Values estimated by a neural network for possibly hypothetical materials:

crystal  symmetry  theory  min. plasma freq. [eV]
Nb3 Ru1 V2  Cmmm, #65  ML-r²SCAN  4.17
Nb3VIn4  Pmmm  ML-r²SCAN  2.40
Mg15Ag8Pd5Pt4  C2/c  ML-r²SCAN  5.32
Ba2 Co1  Pnnm, #58  ML-r²SCAN  0.98
C1 Hf3 Sc1  Cmcm, #63  ML-r²SCAN  2.00
Ag1 Ca1 Ir2 Ta1  I-4m2, #119  ML-r²SCAN  2.83
In6 Sb1 Se2 Te3  C2/m, #12  ML-r²SCAN  3.90
Cu2 Pt3 Zr2  C2/m, #12  ML-r²SCAN  3.20
C2 Ge2 Ta1 Ti2  P-3m1, #164  ML-r²SCAN  2.94
Ga3 La7  P6_3mc, #186  ML-r²SCAN  1.34
Ge1 Mg1 N1 Sc2  P4/mmm, #123  ML-r²SCAN  3.50
Ag2 Mg1 Sc3  P4/mmm, #123  ML-r²SCAN  3.78
Ti3Fe4Ge4  Immm  ML-r²SCAN  1.64
Ir6 Ni2 Si2 Y7 Zn1  Pmmm, #47  ML-r²SCAN  1.77
LaYZr6Fe3Ir  Pm  ML-r²SCAN  1.50
Au5 Sb1 Sn2  Pbam, #55  ML-r²SCAN  5.03
Nb2 Ni1 V3  P6_3/mmc, #194  ML-r²SCAN  2.92
Al3 C3 Co2 Hf4  P4/mmm, #123  ML-r²SCAN  1.54
Ga2 Mg2 Y1  I4/mmm, #139  ML-r²SCAN  3.77
Nb2 Sc1 Zn2  Cmcm, #63  ML-r²SCAN  2.02
Nb12 Sn3 Zn1  Pmmm, #47  ML-r²SCAN  2.81
Al1 Sr3  Cmcm, #63  ML-r²SCAN  1.48
InAl2  P63/mmc  ML-r²SCAN  8.71
Ba1 La1 Ni2 P2  P-3m1, #164  ML-r²SCAN  0.66
KRh2HgPb5  I4/mcm  ML-r²SCAN  2.27
Co4 Cr2 Ni1 Rh2  C2/m, #12  ML-r²SCAN  3.08
Ca5 Sr4  I4/mmm, #139  ML-r²SCAN  2.96
Y2V5B4  Fmmm  ML-r²SCAN  1.90
Ca6 O1 Pt1  Amm2, #38  ML-r2SCAN+rVV10  2.41
Cr1 Pt2 Rh3  P2/m, #10  ML-r²SCAN  3.99
Ir3 Ti4 W1  P4/mmm, #123  ML-r²SCAN  2.54
Zr2CoPd5  Pbam  ML-r²SCAN  2.69